| formula | space group | case | theory | result |
|---|---|---|---|---|
| hafnium trisulphide (HfS3) | #63 | (110) face, from the bulk band edges | ML-HSE | electron affinity χ 4.38 eV |
| BaYSbTe2Se | #63 | temperature: 300 K | ML-r²SCAN+rVV10 | median speed of heat-carrying phonons 1.65 km s⁻¹ |